According to ML-r2SCAN, ZrMo2N4 (P-3m1) has a predicted bandgap energy of 0.0 eV. At the ML-r2SCAN level, the a-SiO2/a-HfO2 interface with TbO_x interlayer (remark: a learned potential made the glass; this method failed a lab check; the HfO2 is largely crystalline) shows a threshold voltage shift ΔV_th of -0.41 V. According to ML-r2SCAN, monoclinic AlCrGa5Co6Au5 (No. 9) has a B_0 of 138 GPa. At the ML-HSE06 with spin–orbit coupling level, the junction between In0.5625Al0.3125Ga0.125As and InAsP (P fraction 0.875), pseudomorphic on InP(001) (remark: this method failed a lab check) shows an E_c(InAs0.125P0.875) - E_c(In0.5625Al0.3125Ga0.125As) of 0.0 eV. According to ML-r2SCAN with HSE06's shift, (CaO)0.431(TiO2)0.309(Y2O3)0.105(SiO2)0.155 glass (remark: a learned potential made the glass; this method failed a lab check) has a predicted Tauc-plot optical bandgap of 4.7 eV. According to ML-r2SCAN, monoclinic MgAl2SiN4 (No. 4) has a predicted bandgap energy of 4.8 eV. According to ML-r2SCAN, tetragonal CaNiPd2F12 (No. 133) has an elastic shear modulus of 26 GPa. At the ML-r2SCAN level, orthorhombic LaCaPd2Al4 (No. 38) shows a ΔE_f of -0.7 eV atom⁻¹.